A fitted model's guesses for materials that may not exist (not calculations):

ML-DFT-r2SCAN run on Ti3ON [R-3], neutral O vacancy, O-rich finished: E_form = 5.50 eV